Crystal & Space group & Method & Static relative permittivity \\
\hline
Rb$_{2}$Cu$_{3}$NiAsF$_{15}$ & P-1 & ML-r2SCAN meta-GGA & 6.8 \\
K$_{3}$Bi$_{3}$Y$_{4}$V$_{2}$O$_{18}$ & P2 & ML-r²SCAN, with HSE06's ε∞ & 13.2 \\
Ba$_{4}$CaMg$_{3}$Ru$_{8}$O$_{32}$ & P-1 & ML-r²SCAN and PBEsol+U & 16.2 \\
Ba$_{4}$MnV$_{2}$TeO$_{14}$ & P-31c & ML-r²SCAN and HSE06 & 16.2 \\
KTaN$_{2}$ & P4/n & ML-r²SCAN and r²SCAN+rVV10 & 12.8 \\
TaSiN$_{2}$H & P3m1 & ML-r²SCAN and r²SCAN+rVV10 & 13.5 \\
Cs2NaPO4 & P21/m & ML-r2SCAN meta-GGA & 7.5 \\
Tm$_{4}$Ta$_{3}$Cu$_{9}$S$_{18}$ & P3m1 & ML-r²SCAN and r²SCAN+rVV10 & 9.2 \\
Rb$_{3}$TmV$_{2}$O$_{8}$ & P-3m1 & ML-r2SCAN meta-GGA & 11.9 \\
HgCd$_{2}$Se$_{3}$ & C2 & ML-r²SCAN and r²SCAN+rVV10 & 13.2 \\
RbTbO2 & R-3m & ML-r²SCANh & 14.4 \\
Ba2MoO5 & I4cm & ML-r2SCAN meta-GGA & 14.2 \\
GeAs4Se7 & P-3m1 & ML-r2SCAN meta-GGA & 204 \\
Zr(CO$_{3}$)$_{2}$ & P2$_{1}$/c & ML-r2SCAN meta-GGA & 11.4 \\
ZnCrO$_{4}$ & I-4 & ML-r2SCAN meta-GGA & 5.03 \\
Na2AlSi2B3 & Pm & ML-r2SCAN meta-GGA & 13.5 \\
LaVO$_{4}$ & I4$_{1}$/amd & ML-HSE06 hybrid DFT & 11.8 \\
ScB$_{3}$N$_{4}$ & P-43m & ML-r2SCAN meta-GGA & 12.4 \\
LiCuO & I4$_{1}$/acd & ML-r2SCAN meta-GGA & 7.9 \\
CsRbNa$_{2}$Mn$_{2}$O$_{6}$ & P-1 & ML-HSE06 hybrid DFT & 9.2 \\
CaZnTeO$_{5}$ & C2/c & ML-r2SCAN meta-GGA & 12.4 \\
BNO$_{3}$ & C2/m & ML-HSE06 hybrid DFT & 4.18 \\
CdCoIO$_{6}$ & P312 & ML-r²SCAN+U and HSE06 & 9.4 \\
Sr$_{6}$Nb$_{2}$O$_{11}$ & Pnna & ML-r2SCAN meta-GGA & 17.6 \\
SrMgSiO$_{4}$ & Pnma & ML-r2SCAN meta-GGA & 8.4 \\
NaTaO$_{2}$ & P6$_{3}$/mmc & ML-r²SCAN+U, with HSE06's ε∞ & 10.1 \\
In$_{2}$Mo$_{3}$Ir$_{3}$Pb$_{3}$O$_{21}$ & P222 & ML-r²SCANh & 30.1 \\
EuIr$_{2}$As$_{2}$ & P3$_{2}$21 & ML-r²SCAN and PBEsol+U & 45.6 \\
Ti$_{2}$FePtSb$_{2}$ & I-42d & ML-r2SCAN meta-GGA & 32.5 \\
SrAl2ZrO6 & C2/c & ML-r²SCAN and HSE06 & 10.8 \\
ScSb$_{3}$S$_{6}$ & P2$_{1}$/m & ML-r²SCAN and r²SCAN+rVV10 & 37.5 \\
Fr$_{2}$TlAs$_{2}$F$_{9}$ & Pmn2$_{1}$ & ML-r2SCAN meta-GGA & 9.4 \\